ML estimates for real and hypothetical materials (not first-principles results).

ML-DFT (r2SCAN) run on Ca8Pd2Cu in Cm finished: smallest principal Drude plasma energy ħω_p = 2.48 eV